## monolayer phosphorene on Ti3C2Cl2
ML-r2SCAN+rVV10 results
energy per unit area to separate the interface into unrelaxed slabs: 0.26 J m-2

## PuGa3(111) slab (space group Pm-3m)
ML-BEEF-vdW, on RPBE's structures results
BEEF-vdW-computed energy of adsorption for CO: -0.81 eV

## a-(Y2O3)0.388(SiO2)0.507(Ta2O5)0.104
ML-r2SCAN+rVV10 results
remark: a learned potential made the glass
density: 4.88 g/cc

## Ta2Nb3Au (space group P4/mmm)
ML-r²SCAN results
ωp: 5.14 eV

## TiWPt6 (space group P-6m2)
ML-r²SCAN results
predicted bandgap energy: 0.00 eV

## CsLa3PaAl2Se10 (space group P63/mmc)
ML-r2SCAN+rVV10 results
remark: without LO-TO splitting
highest phonon wavenumber at q = 0 (without LO–TO splitting): 401 cm-1

## C18H10O4 (space group P-1)
ML-r²SCAN results
optical dielectric constant calculated with r2SCAN: 3.42

## Li2SnSiS4 (space group Fddd)
ML-r²SCAN results
formation energy: -0.99 eV/atom

## Al0.5Ga0.5As0.75P0.25/AlP on GaAs(001)
ML-HSE06 with spin–orbit coupling results
remark: this method failed a lab check
conduction band step from Al0.5Ga0.5As0.75P0.25 to AlP: -0.57 eV

## CuMg2AlSe4 (space group I-42m), phosphorus-on-selenium substitution
ML-r2SCAN with HSE06 band edges results
remark: further charges may be stable
(0/−) level relative to the valence band maximum: 1.19 eV

## KTaAs4 (space group C2/c)
ML-HSE results
predicted bandgap energy: 0.71 eV

## amorphous Ge42Te48Se10
ML-r2SCAN with HSE06's shift results
remark: a learned potential made the glass; this method failed a lab check
predicted optical gap E_opt from Tauc extrapolation: 0.44 eV

## RbPaP2 (space group R-3m)
ML-r2SCAN+rVV10 results
average electron effective mass: 5.6 m_e

## a-(SiO2)0.565(ZnO)0.305(Al2O3)0.13
ML-r²SCAN results
remark: a learned potential made the glass
DC dielectric constant: 6.50

## a-Nb2Ti2O9/GaN heterojunction
ML-r2SCAN with hybrid band edges results
remark: a learned potential made the glass; this method failed a lab check
conduction band step from GaN to Nb2Ti2O9: 0.71 eV

## LaZn4/AlGaSb2(110)
ML-r2SCAN with HSE06 band edges results
remark: this method failed a lab check
n-type Schottky barrier height: 0.37 eV

## Zr2ZnN (space group Cmcm), Zn and Zr on each other's sites, charge: 0
ML-r²SCAN results
E_f (close antisite pair): 3.44 eV

## BaAs2 (space group Pc)
ML-r2SCAN+rVV10 results
remark: without LO-TO splitting
highest phonon wavenumber at q = 0 (without LO–TO splitting): 245 cm-1

## Ti3C2Zn(0001) slab (space group P63/mmc)
ML-r²SCAN results
surface energy per unit area: 1.72 J m-2

## Zr2Ta3Hf3N (space group P3m1)
ML-r²SCAN results
formation energy: -0.38 eV/atom

## La5Si2Bi (space group I4/mcm)
ML-r²SCAN results
ωp: 1.75 eV

## amorphous La34Ca51Co15
ML-r²SCAN results
remark: a learned potential made the glass
density: 3.45 g/cc

## CaAl2O4 (space group P21/c), silicon-on-aluminum substitution, at the allowed chemical potentials that minimize its formation energy
ML-r2SCAN with HSE06 band edges results
remark: further charges may be stable
defect formation energy at mid-gap: -0.90 eV

## Si1−xGex (x = 0.75)/ZnxMg1−xS (x = 0.25) interface grown on Si0.75Ge0.25(001)
ML-HSE06 with spin–orbit coupling results
remark: this method failed a lab check
conduction band step from Si0.25Ge0.75 to Zn0.25Mg0.75S: 0.24 eV